Learned estimates of DFT results for known or invented materials (not first-principles results):

With ML-r2SCAN, without spin-orbit coupling, over all directions, we obtain for InZrSe3 (R-3, No. 148) an effective mass of electrons of 0.80 m₀. Calculations on Ba7ZnSn12O32 (P1, No. 1) with ML-HSE06 with spin-orbit coupling where it matters, over all directions yield an effective mass of electrons of 0.38 m₀. Calculations on O2H5N5 (P31, No. 144) with ML-r2SCAN+rVV10 yield an effective mass of electrons of 5.8 m₀. With ML-DFT (r2SCAN), we obtain for K2AlClO5 (P3, No. 143) an effective mass of electrons of 0.91 m₀. Calculations on K2AgH3 (C2/c, No. 15) with ML-DFT (r2SCAN) yield an effective mass of electrons of 0.58 m₀. With ML-r2SCAN+U+rVV10, we obtain for MoSi2O7 (P4122, No. 91) an effective mass of electrons of 8.7 m₀. Calculations on Ca3MgBr6Cl2 (C2/m, No. 12) with ML-r2SCAN+rVV10 yield an effective mass of electrons of 0.57 m₀. With ML-r2SCAN+rVV10, we obtain for BaMnSnS4 (Fdd2, No. 43) an effective mass of electrons of 2.46 m₀. Calculations on BiAlHf2Ti4O16 (P-1, No. 2) with ML-r2SCAN+rVV10 yield an effective mass of electrons of 1.71 m₀. Calculations on ScAlF6 (Fm-3m, No. 225) with ML-DFT (r2SCAN) yield an effective mass of electrons of 11.0 m₀. With ML-r2SCAN+rVV10, we obtain for Te2Se3Br (P-1, No. 2) an effective mass of electrons of 0.39 m₀. With ML-r2SCAN+rVV10, we obtain for Ba2TeO (R-3m, No. 166) an effective mass of electrons of 0.47 m₀. With ML-r2SCAN+rVV10, we obtain for AlGe8As (R3m) an effective mass of electrons of 0.126 m₀. Calculations on Rb2CdCuAg2OF7 (C2/c, No. 15) with ML-DFT (r2SCAN) yield an effective mass of electrons of 6.5 m₀. With ML-r2SCAN+rVV10, we obtain for CH10BN3 (I41/amd, No. 141) an effective mass of electrons of 0.87 m₀. Calculations on C22H40N6NiO2 (P-1, No. 2) with ML-r2SCAN+rVV10 yield an effective mass of electrons of 18.1 m₀. Calculations on RbK2InP2 (Ibam) with ML-r2SCAN+rVV10 yield an effective mass of electrons of 0.215 m₀. Calculations on SrTaF6 (I4/mmm) with ML-DFT (r2SCAN) yield an effective mass of electrons of 7.3 m₀. With ML-HSE06 with spin-orbit coupling where it matters, over all directions, we obtain for YAgMo2O8 (P-1, No. 2) an effective mass of electrons of 2.00 m₀. With ML-DFT (r2SCAN), we obtain for FrMgAsO4·6H2O (F-43m, No. 216) an effective mass of electrons of 0.48 m₀. Calculations on AlTi(BO3)2 (R-3, No. 148) with ML-r2SCAN+U yield an effective mass of electrons of 8.8 m₀. Calculations on ZrTiI6 (C2/m) with ML-r2SCAN+U+rVV10 yield an effective mass of electrons of 1.62 m₀. Calculations on K5Se2BrCl2O7 (C2/m, No. 12) with ML-r2SCAN+rVV10 yield an effective mass of electrons of 0.89 m₀. With ML-r2SCAN+U, we obtain for PtVF8 (P21/c) an effective mass of electrons of 12.6 m₀.